{"formula": "Bi2Te2S", "sg": "R-3m, no. 166", "xc": "ML-r2SCAN+rVV10", "mean linear thermal expansion at 300 K [ppm/K]": 13.8}
{"formula": "TlBO3", "sg": "R-3c", "xc": "ML-r2SCAN, quasi-harmonic to first order", "mean linear thermal expansion at 300 K by r2SCAN [10⁻⁶/K]": 6.1}
{"formula": "Ti10TlC16", "sg": "P6/mmm, no. 191", "xc": "ML-r2SCAN, quasi-harmonic to first order", "mean linear thermal expansion at 300 K by r2SCAN [10⁻⁶/K]": 6.7}
{"formula": "KAsS3", "sg": "C2/m, no. 12", "xc": "ML-r2SCAN+rVV10, quasi-harmonic to first order", "mean linear thermal expansion at 300 K by r2SCAN [10⁻⁶/K]": 34.5}
{"formula": "BaCu2O4", "sg": "Pnma, no. 62", "xc": "ML-r2SCAN, quasi-harmonic to first order", "mean linear thermal expansion at 300 K by r2SCAN [10⁻⁶/K]": 11.0}
{"formula": "Tl2Se3", "sg": "Ia-3", "xc": "ML-DFT-r2SCAN", "mean linear thermal expansion at 300 K [ppm/K]": 21.9}
{"formula": "Ba3BRhO6", "sg": "R-3c", "xc": "ML-DFT-r2SCAN", "mean linear thermal expansion at 300 K [ppm/K]": 11.6}
{"formula": "UAlS2", "sg": "P4/nnc, no. 126", "xc": "ML-r2SCAN, quasi-harmonic to first order", "mean linear thermal expansion at 300 K by r2SCAN [10⁻⁶/K]": 12.4}